Surrogate-model predictions

formula & method & remark & ideal work of separation (W$_{sep}$) [J m⁻²] \\
\hline
tetragonal MoO$_{2}$(101)/rhombohedral Ga$_{2}$O$_{3}$(0001) junction & surrogate r2SCAN+rVV10 & this method failed a lab check: work of separation & 1.36 \\
trigonal La$_{2}$O$_{3}$(01$\bar{1}$1)/rhombohedral KErS$_{2}$(0001) junction & surrogate r2SCAN+rVV10 & - & 0.33 \\
tetragonal AcOBr(001)/tetragonal Cu$_{2}$ZnGeTe$_{4}$(001) junction & surrogate r2SCAN+rVV10 & - & 0.41 \\
tetragonal Zr$_{3}$Te(100)/cubic Li(100) junction & surrogate r2SCAN+rVV10 & - & 1.55 \\